ZrSiSe/single-layer WS<sub>2</sub> contact by ML-r2SCAN+rVV10 -> work of separation without relaxation 0.30 J/m²
Ta<sub>2</sub>Se/single-layer BiOBr contact by ML-r2SCAN+rVV10 -> work of separation without relaxation 0.27 J/m²
CuZn(110)/single-layer GaSe contact by ML-r2SCAN+rVV10 -> work of separation without relaxation 0.35 J/m²
TiS<sub>2</sub>/single-layer MoSi<sub>2</sub>N<sub>4</sub> contact by ML-r2SCAN+rVV10 -> work of separation without relaxation 0.29 J/m²